Predictions of a model fitted to DFT (not simulated directly).

According to ML-r2SCAN, crystalline CdNb on amorphous ZrO2 with 4.5 O/nm² between them (remark: a learned potential made the glass) has a rigid work of separation of 3.06 J/m2.
At the ML-r2SCAN level, AlW on amorphous ZrO2 (remark: a learned potential made the glass) shows a rigid work of separation of 2.31 J/m2.
According to ML-r2SCAN, a film of crystalline Ni3Ir on a-HfO2 (remark: a learned potential made the glass) has a rigid work of separation of 1.59 J/m2.
According to ML-r2SCAN, Ti on amorphous ZrO2 (remark: a learned potential made the glass) has a rigid work of separation of 4.85 J/m2.
According to ML-r2SCAN, a film of crystalline Ag3Hf on a-HfO2 (remark: a learned potential made the glass) has a rigid work of separation of 2.41 J/m2.
According to ML-r2SCAN, a film of SnV on a-HfO2 (remark: a learned potential made the glass) has a rigid work of separation of 0.70 J/m2.
At the ML-r2SCAN level, BaCr on amorphous Al2O3 (remark: a learned potential made the glass) shows a rigid work of separation of 2.20 J/m2.
According to ML-r2SCAN, a film of Au3Mn on a-Al2O3 (remark: a learned potential made the glass) has a rigid work of separation of 0.69 J/m2.
According to ML-r2SCAN, Hf3Mn on amorphous HfO2 (remark: a learned potential made the glass) has a rigid work of separation of 3.79 J/m2.
At the ML-r2SCAN level, largely disordered Be3Ca on amorphous Al2O3 with 7 O/nm² between them (remark: a learned potential made the glass) shows a rigid work of separation of 2.44 J/m2.
According to ML-r2SCAN, a film of crystalline PtRe on a-Al2O3 (remark: a learned potential made the glass) has a rigid work of separation of 1.78 J/m2.
According to ML-r2SCAN, crystalline TaHfN2 on amorphous HfO2 (remark: a learned potential made the glass) has a rigid work of separation of 1.35 J/m2.
According to ML-r2SCAN, SiMo on amorphous ZrO2 (remark: a learned potential made the glass) has a rigid work of separation of 1.64 J/m2.
At the ML-r2SCAN level, a film of Ta3Mo on a-ZrO2 (remark: a learned potential made the glass) shows a rigid work of separation of 3.56 J/m2.
According to ML-r2SCAN, a film of CoSr on a-HfO2 (remark: a learned potential made the glass) has a rigid work of separation of 2.34 J/m2.
According to ML-r2SCAN, a film of ScLa on a-SiO2 (remark: a learned potential made the glass) has a rigid work of separation of 3.18 J/m2.
According to ML-r2SCAN, a film of crystalline WNiN2 on a-Al2O3 (remark: a learned potential made the glass) has a rigid work of separation of 1.50 J/m2.
At the ML-r2SCAN level, a film of largely disordered Ca3Sc on a-ZrO2, with 2 interfacial O atoms per nm² (remark: a learned potential made the glass) shows a rigid work of separation of 4.27 J/m2.
According to ML-r2SCAN, a film of crystalline Ir3W on a-SiO2 (remark: a learned potential made the glass) has a rigid work of separation of 0.97 J/m2.
According to ML-r2SCAN, Tc3Ir on amorphous ZrO2 (remark: a learned potential made the glass) has a rigid work of separation of 2.64 J/m2.
At the ML-r2SCAN level, a film of HfSr on a-ZrO2, with 7 interfacial O atoms per nm² (remark: a learned potential made the glass) shows a rigid work of separation of 3.31 J/m2.
At the ML-r2SCAN level, largely disordered Zr3Ni on amorphous ZrO2 (remark: a learned potential made the glass) shows a rigid work of separation of 4.34 J/m2.
According to ML-r2SCAN, Lu3W on amorphous SiO2 (remark: a learned potential made the glass) has a rigid work of separation of 3.20 J/m2.
According to ML-r2SCAN, a film of Sc3Ti on a-HfO2 (remark: a learned potential made the glass) has a rigid work of separation of 4.35 J/m2.
At the ML-r2SCAN level, a film of Co3Rh on a-ZrO2 (remark: a learned potential made the glass) shows a rigid work of separation of 1.89 J/m2.
At the ML-r2SCAN level, a film of Mn3Ta on a-HfO2 (remark: a learned potential made the glass) shows a rigid work of separation of 3.14 J/m2.
At the ML-r2SCAN level, AuLa on amorphous Al2O3 (remark: a learned potential made the glass) shows a rigid work of separation of 2.47 J/m2.
According to ML-r2SCAN, a film of Re3Ir on a-HfO2 (remark: a learned potential made the glass) has a rigid work of separation of 2.50 J/m2.
According to ML-r2SCAN, a film of crystalline HfMoC2 on a-Al2O3, with 7 interfacial O atoms per nm² (remark: a learned potential made the glass) has a rigid work of separation of 2.08 J/m2.
According to ML-r2SCAN, a film of Ti3Ag on a-SiO2 (remark: a learned potential made the glass) has a rigid work of separation of 1.57 J/m2.
According to ML-r2SCAN, a film of Ti3Ir on a-HfSiO4 (remark: a learned potential made the glass) has a rigid work of separation of 2.82 J/m2.
At the ML-r2SCAN level, crystalline Ta3ZrC4 on amorphous ZrO2 with 2 O/nm² between them (remark: a learned potential made the glass) shows a rigid work of separation of 4.03 J/m2.